Estimated by a model fitted to DFT

With surrogate HSE06 hybrid DFT, we obtain for the Mn-Sc pair (MnSi–ScHf) in HfSiO$_4$ (I4$_1$/amd) an E$_{bind}$ (positive means attraction) for (Mn$_\text{Si}$-Sc$_\text{Hf}$) (q = -4) from Mn$_\text{Si}$ (q = -3) + Sc$_\text{Hf}$ (q = -1) of -0.84 eV.
With ML-predicted HSE06 hybrid DFT, we obtain for the F-N pair (FS–NS) in 2H-WS$_2$ (P6$_3$/mmc) an E$_{bind}$ (positive means attraction) for (F$_\text{S}$-N$_\text{S}$) (q = -1) from F$_\text{S}$ (q = 0) + N$_\text{S}$ (q = -1) of 0.34 eV.
With estimated HSE06 hybrid DFT, we obtain for Be on Ga's site next to Cl on Sb's site in zinc-blende GaSb (F-43m) an E$_{bind}$ (positive means attraction) for (Be$_\text{Ga}$-Cl$_\text{Sb}$) (q = +1) from Be$_\text{Ga}$ (q = -1) + Cl$_\text{Sb}$ (q = +2) of 0.66 eV.
With ML-estimated HSE06 hybrid DFT, we obtain for the Mn-N pair (MnMo–NS) in 2H-MoS$_2$ (P6$_3$/mmc) an E$_{bind}$ (positive means attraction) for (Mn$_\text{Mo}$-N$_\text{S}$) (q = 0) from Mn$_\text{Mo}$ (q = +1) + N$_\text{S}$ (q = -1) of 0.59 eV.
Calculations on the Ni-vacancy pair (NiZn–VZn) in cubic ZnS with ML-estimated HSE06 hybrid DFT yield an E$_{bind}$ (positive means attraction) for neutral defects of 0.35 eV.
With ML-HSE06 hybrid DFT, we obtain for Si on C's site next to interstitial K in C (Fd-3m) an E$_{bind}$ (positive means attraction) for Fermi energy at the valence band edge of -0.19 eV.
With ML-estimated HSE06 hybrid DFT, we obtain for Be on In's site next to Si on In's site in InGaZnO4 (P2/m) (an ordered alloy) an E$_{bind}$ (positive means attraction) for neutral defects of 2.72 eV.
Calculations on the Ag-Li pair (Ag$_\text{Si}$–Li$_\text{i}$) in alpha-quartz SiO$_2$ (P3$_2$21) with estimated HSE06 hybrid DFT yield an E$_{bind}$ (positive means attraction) for (Ag$_\text{Si}$-Li$_\text{i}$) (q = +1) from Ag$_\text{Si}$ (q = 0) + Li$_\text{i}$ (q = +1) of 0.91 eV.
Calculations on the Si-Cl pair (Si$_\text{Al}$–Cl$_\text{i}$) in rhombohedral LaAlO$_3$ (R$\bar{3}$c) with ML-predicted HSE06 hybrid DFT (remark: shallow levels aren't counted) yield a trap level E$_t$ − E$_v$ (2+/1+) of 1.94 eV.
With estimated HSE06 hybrid DFT, we obtain for the Pd-Pt pair (PdSi–PtSi) in diamond cubic Si (Fd$\bar{3}$m) (remark: shallow levels aren't counted) a trap level E$_t$ − E$_v$ (1-/2-) of 1.05 eV.
With ML-HSE06 hybrid DFT, we obtain for B on In's site next to Ti on In's site in bixbyite In2O3 (Ia-3) an E$_{bind}$ (positive means attraction) for (B$_\text{In}$-Ti$_\text{In}$) (q = +2) from B$_\text{In}$ (q = +1) + Ti$_\text{In}$ (q = +1) of 0 eV.
Calculations on the Ag-Y pair (AgCd–YCd) in zincblende CdTe (F$\bar{4}$3m) with estimated HSE06 hybrid DFT yield an E$_{bind}$ (positive means attraction) for neutral defects of 1.65 eV.